Note: every value here is a machine-learned estimate of the named method's result; none was calculated or measured. Some random noise has been added.

The ML-HSE06 number for the binding energy (neutral defects, > 0 is attractive) of the (N_As–Li_i) defect complex in CuAu-I ordered In0.5Ga0.5As (P-4m2, tetragonal, ordered arrangement of the alloy atoms) is 0.6 eV.
Result for RuSi(110) coated with Au(001), with sulfur at a coverage of 0.78 ML at the boundary (remark: this method has passed no lab check, and failed one on pairs that react), ML-r²SCAN+rVV10 level, relaxed interfacial work of separation: about 0.5 J/m2.
The predicted relaxed work of adhesion for zinc blende-type SiC(110) coated with Au(111), with manganese at a coverage of 0.54 ML at the boundary (remark: this method failed its lab check), using ML-r²SCAN+rVV10, is 2.70 J/m2.
Using ML-r2SCAN, we find that the segregation energy per dopant atom for one bismuth atom in place of a host Si atom at the junction of Ir<sub>2</sub>Si and Si(110) (remark: an idealized interface) is -1.2 eV.
